compound	symmetry	functional	result
BaMn3(VO4)3	P-3, #147	ML-r²SCAN+U shifted to the HSE06 gap	static refractive index n(0) 2.24
Bi5AlTi3O15	Cm	ML-r²SCAN+U shifted to the HSE06 gap	ideal PCE at 0.5 μm absorber thickness (direct transitions only) 0.0 %